Compound & Functional & Remark & Unrelaxed work of separation [J/m²] \\
\hline
amorphous HfSiO$_{4}$–crystalline Mo$_{3}$BiN$_{4}$ interface & ML-r2SCAN & a learned potential made the glass & 0.86 \\
crystalline Ni3Ti on amorphous ZrO2 with 2 O/nm² between them & ML-r2SCAN & a learned potential made the glass & 3.93 \\